Provenance: each value below was estimated by a machine-learned model emulating the named method, and none was calculated or measured. Some random noise has been added.

Estimated defect binding energy (pair and separate parts all uncharged, positive means bound) for Ti at an interstitial site paired with an extra Ru atom between lattice sites at nearest-neighbour distance in TiO2 (P42/mnm) (ML-estimated HSE06): -1.61 eV.
What does ML-estimated r2SCAN give for the interfacial segregation energy (energy at the preferred interface site, taking the semiconductor interior as zero) of Al at an interstitial site at an interface site in the Ti2Ga3/Si(111) stack (remark: an idealized interface)? -1.6 eV.
The ML-estimated r2SCAN+rVV10 data give the work of separation (relaxed separated slabs minus the joined interface, per unit area, with the impurity on its preferred side) for Nb(110) on Ta2C(0001) (anti-CdI2 structure) with C impurities at 7.8e14 cm⁻² where the two meet (remark: this method has passed no lab check, and failed one on pairs that react) as 6.2 J/m2.
When the nearest-neighbour pair of vanadium on the Ge sublattice and the Fe interstitial in rutile GeO2 is treated with ML-estimated HSE06, the association energy (energy released on pairing, with all species neutral) is 1.3 eV.
For the binding energy (energy released when two neutral defects form a neutral pair) for the Zn-on-Ge substitution in the first coordination shell of Sr on the Ge sublattice in Ge (Fd-3m), the ML-estimated HSE06 value is about 1.2 eV.
We report the ML-estimated HSE06 defect-pair binding energy for a pair of adjacent defects in germanium comprising Br at a site normally held by Ge and N on the Ge sublattice (remark: all defects neutral) as 2.40 eV.
Going by ML-estimated HSE06, the binding energy (drop in energy from two distant neutral defects to one neutral pair) for Y2O3 containing an interstitial Zn atom and one Ru atom in an interstitial position as nearest neighbours should be about 1.2 eV.
Modelling O-ended delafossite-type PdCoO2(0001) covered first with 4.2 atoms/nm² of O and then with Ru(0001) (remark: this method has passed no lab check, and failed one on pairs that react) with ML-estimated r2SCAN+rVV10, one finds that the relaxed separation work is about 1.6 J/m².
The ML-estimated r2SCAN functional places the bulk-to-interface transfer energy (dopant energy at the best interface site minus that in the semiconductor) for the TaCr2/Si(111) heterointerface hosting interstitial Cu (remark: an idealized interface) at -2.02 eV.
Density functional theory with ML-estimated r2SCAN puts the interfacial work of separation (both surfaces relaxed, impurity retained by the one that binds it more strongly) for the Sr(111)/Ta2C(01-11) (anti-CdI2 structure) interface with Ti at a coverage of 0.56 ML (remark: not checked against measurements) at 1.5 J/m2.
Question: For the Os (hcp)/Si(111) heterointerface hosting an extra O atom between lattice sites (remark: an idealized interface), what is the segregation energy (dopant energy at the best interface site minus that inside the semiconductor) in ML-estimated r2SCAN? Answer: about -0.3 eV.
